Surrogate-model predictions

Pm3̄m PdCu₃(110) on top of Fm3̄m Co₂FeAl(100)
functional: ML-r2SCAN+rVV10
work of separation: 3.3 J/m²

C-ended Ti₃AlC(111) with a Cd(0001) overlayer
functional: ML-r2SCAN+rVV10
remark: this method has passed no lab check, and failed one on pairs that react
work of separation: 1.9 J/m²

P4₂/mnm IrO₂(110) on top of I4/m Ti₄O₅(100)
functional: ML-r2SCAN+rVV10
work of separation: 5 J/m²

Fm-3m SrO(100) on R-3m Bi2Te2Se(0001)
functional: ML-r2SCAN+rVV10
work of separation: 0.4 J/m²

C2/m Ni₃Sn₄(001) on top of P2₁/c TaON(111)
functional: ML-r2SCAN+rVV10
remark: this method failed a lab check: work of separation
work of separation: 1.2 J/m²

Cmcm HfSi₂(010) on top of Fd3̄m Ge(110)
functional: ML-r2SCAN+rVV10
remark: this method failed a lab check: work of separation
work of separation: 2.5 J/m²

Pm3̄m CuAu₃(100) on top of Cmcm YGe(001)
functional: ML-r2SCAN+rVV10
work of separation: 2.6 J/m²

P3̄m1 ZrTe₂(0001) on top of I4/m Ti₅Se₄(110)
functional: ML-r2SCAN+rVV10
work of separation: 0.5 J/m²

Fm3̄m LiF(100) on top of F4̄3m VFeSb(110)
functional: ML-r2SCAN+rVV10
work of separation: 0.4 J/m²

Pm3̄n V₃Si(110) on top of Pm3̄m VIr₃(110)
functional: ML-r2SCAN+rVV10
work of separation: 7 J/m²

C2/m Ga₂O₃(100) on top of R3̄m CuRhO₂(101̄1)
functional: ML-r2SCAN+rVV10
work of separation: 1.5 J/m²

Pm3̄m MgPd(111) on top of R3̄m Ti₅Al₂C₃(0001)
functional: ML-r2SCAN+rVV10
work of separation: 3.5 J/m²

I4₁/a BaMoO₄(001) on top of P6₃mc PbI₂(0001)
functional: ML-r2SCAN+rVV10
work of separation: 0.2 J/m²

Pm3̄m AuZn(100) on top of C2/m In₂Si₂O₇(010)
functional: ML-r2SCAN+rVV10
remark: this method failed a lab check: work of separation
work of separation: 2.1 J/m²

Pnma HfSi(001) on top of R3̄m SrCN₂(112̄0)
functional: ML-r2SCAN+rVV10
remark: this method failed a lab check: work of separation
work of separation: 1.1 J/m²

Cmcm NbB(010) on top of C2/c BiVO₄(110)
functional: ML-r2SCAN+rVV10
remark: this method failed a lab check: work of separation
work of separation: 2.4 J/m²

Im3̄m Cs(110) on top of Fm3̄m K₂S(111)
functional: ML-r2SCAN+rVV10
remark: this method failed a lab check: work of separation
work of separation: 0.2 J/m²

I-42m Cu2ZnSiTe4(001) on Pbcn Rh2S3(100)
functional: ML-r2SCAN+rVV10
work of separation: 1 J/m²

P-6m2 MoC(10-10) on P21/c ZrO2(110)
functional: ML-r2SCAN+rVV10
remark: this method failed a lab check: work of separation
work of separation: 1.3 J/m²

Cmcm YGe(010) on top of R3̄m Pt₂Te₃(0001)
functional: ML-r2SCAN+rVV10
work of separation: 1.3 J/m²

Fm3̄m VN(100) on top of P4/nmm BaHBr(001)
functional: ML-r2SCAN+rVV10
remark: this method failed a lab check: work of separation
work of separation: 0.4 J/m²

P2₁/m Ir₄Si₅(001) on top of Pmc2₁ AlGaN₂(010) [wurtzite (10-10)]
functional: ML-r2SCAN+rVV10
remark: this method failed a lab check: work of separation
work of separation: 3.2 J/m²

Cd(0001) on Ta2Si(112) (CuAl2 structure)
functional: ML-r2SCAN+rVV10
remark: this method has passed no lab check, and failed one on pairs that react
work of separation: 2.1 J/m²

PtSi(111) with a Sr(111) overlayer
functional: ML-r2SCAN+rVV10
remark: this method has passed no lab check, and failed one on pairs that react
work of separation: 2.3 J/m²